Surrogate-model predictions

According to estimated DFT-HSE06, a hafnium vacancy defect adjacent to lanthanum at the silicon position in hafnium(IV) silicate (I41/amd, no. 141) has an E_bind (La_Si′ + Vac_Hf′′′ -> (La_Si–Vac_Hf)′′′′, energy cost of separating the pair) of 1.01 eV.
According to ML-DFT-HSE06, interstitial sodium adjacent to tantalum at the tungsten position in 2H-tungsten(IV) sulfide (P63/mmc, no. 194) has an E_bind (Ta_W′ + Na_i^• -> (Ta_W–Na_i)^×, energy cost of separating the pair) of 0.46 eV.
At the ML-DFT-HSE06 level, magnesium at the aluminum position adjacent to germanium at the lanthanum position in rhombohedral lanthanum aluminium oxide (R-3c, no. 167) shows an E_bind (neutral pair from neutral constituents, energy cost of separating the pair) of 4.09 eV.
At the ML-estimated DFT-HSE06 level, Cl on O's site next to P on O's site in β-Ga2O3 (C2/m) shows an E_bind (Fermi level at the conduction band minimum, energy cost of separating the pair) of 0.5 eV.
At the ML-estimated DFT-HSE06 level, interstitial vanadium adjacent to iodine on a lattice site in α-germanium shows an E_bind (I_Ge^• + vanadium_i^• -> (I_Ge–vanadium_i)^••, energy cost of separating the pair) of 0.71 eV.
According to estimated DFT-HSE06, interstitial nitrogen adjacent to interstitial hydrogen in corundum (aluminum(III) oxide) has an E_bind (Fermi level at the valence band maximum, energy cost of separating the pair) of -0.66 eV.
At the ML-predicted DFT-HSE06 level, interstitial lithium adjacent to silicon on a lattice site in cubic diamond (carbon) shows an E_bind (Si_C^× + Li_i^× -> (Si_C–Li_i)^×, energy cost of separating the pair) of 0.49 eV.
According to ML-predicted DFT-HSE06, Be on Sr's site next to Ta on Ti's site in tetragonal SrTiO3 (I4/mcm) has an E_bind (Be_Sr′ + Ta_Ti^• -> (Be_Sr–Ta_Ti)^×, energy cost of separating the pair) of 0.05 eV.